Estimated by a model fitted to DFT

Q: What does ML-predicted r²SCAN+rVV10 give for a cubic TiIr3 (110)/fluorite calcium fluoride (110) junction (remark: this method failed a lab check: work of separation)?
A: The ideal work of separation is 1.22 J/m2.

Task: estimate the ML-predicted r²SCAN+rVV10 result for Pm-3m TiIr3(100) on Pnma Mg2SiO4(101) (remark: this method failed a lab check: work of separation).
Answer: ideal work of separation 1.91 J/m2

Q: What does ML-predicted r²SCAN+rVV10 give for Fm-3m VH2(111) on I-42d AgAlTe2(110) (remark: this method failed a lab check: work of separation)?
A: The ideal work of separation is 0.54 J/m2.

Q: What does ML-predicted r²SCAN+rVV10 give for Pnma Ni2Si(101) on R-3m RbNdSe2(0001) (remark: this method failed a lab check: work of separation)?
A: The ideal work of separation is 0.5 J/m2.

Q: What does ML-predicted r²SCAN+rVV10 give for P-6m2 TaN(10-10) on Pm-3m VRh3(110)?
A: The ideal work of separation is 2.96 J/m2.

Task: estimate the ML-predicted r²SCAN+rVV10 result for P4/mmm FePt(001) on I-42d ZnSnSb2(100) (remark: this method failed a lab check: work of separation).
Answer: ideal work of separation 2.7 J/m2

Q: What does ML-predicted r²SCAN+rVV10 give for a hexagonal LaGa2 (0001)/B2 TiTc (111) junction?
A: The ideal work of separation is 4.38 J/m2.

Q: What does ML-predicted r²SCAN+rVV10 give for Fm-3m VN(100) on P4/mmm MnGa(001)?
A: The ideal work of separation is 2.95 J/m2.